Estimates from a network trained on simulations

We ran ML-r²SCAN with hybrid band edges on the Y0.7Hf0.3Se1.65–Ge7Sn interface (remark: a learned potential made the glass; this method failed a lab check) and found that its electron injection barrier is 2.0 eV.
When the Hf0.4Si0.6O2–4H-SiC interface is calculated with ML-r²SCAN with hybrid band edges (remark: a learned potential made the glass; this method failed a lab check), the electron injection barrier is 2.0 eV.
When amorphous CaO on 4H-SiC is calculated with ML-r²SCAN with hybrid band edges (remark: a learned potential made the glass; this method failed a lab check), the electron injection barrier is -0.6 eV.
When the Zr0.1Hf0.9O2–Ge interface is calculated with ML-r²SCAN with hybrid band edges (remark: a learned potential made the glass; this method failed a lab check), the electron injection barrier is 2.6 eV.
When the B2Si2O7–4H-SiC interface is calculated with ML-r²SCAN with hybrid band edges (remark: a learned potential made the glass; this method failed a lab check), the electron injection barrier is 3.6 eV.
When the Ba0.7Sm0.3O1.15–Si3Ge interface is calculated with ML-r²SCAN with hybrid band edges (remark: a learned potential made the glass; this method failed a lab check; 4f levels left out), the electron injection barrier is 1.2 eV.
We ran ML-r²SCAN with hybrid band edges on the Ta0.9La0.1O2.4–single-layer MoTe2 interface (remark: a learned potential made the glass; this method failed a lab check) and found that its electron injection barrier is 0.7 eV.
We ran ML-r²SCAN with hybrid band edges on the Be0.7Si0.3O1.3–4H-SiC interface (remark: a learned potential made the glass; this method failed a lab check) and found that its electron injection barrier is 2.3 eV.
We ran ML-r²SCAN with hybrid band edges on the Ti0.9La0.1O1.95–4H-SiC interface (remark: a learned potential made the glass; this method failed a lab check) and found that its electron injection barrier is -0.4 eV.
We ran ML-r²SCAN with hybrid band edges on the Pt0.8La0.2O1.9–4H-SiC interface (remark: a learned potential made the glass; this method failed a lab check) and found that its electron injection barrier is 0.3 eV.
When the Ga2O3–single-layer MoS2 interface is calculated with ML-r²SCAN with hybrid band edges (remark: a learned potential made the glass; this method failed a lab check), the electron injection barrier is 0.2 eV.
When the Be2Al2O5–4H-SiC interface is calculated with ML-r²SCAN with hybrid band edges (remark: a learned potential made the glass; this method failed a lab check), the electron injection barrier is 1.5 eV.